Machine-learning estimates, not calculations

surrogate HSE06 run on monoclinic HfO2 [P21/c], one Na atom in an interstitial position paired with an interstitial N atom at nearest-neighbour distance finished: charge-neutral pair binding energy = 3.52 eV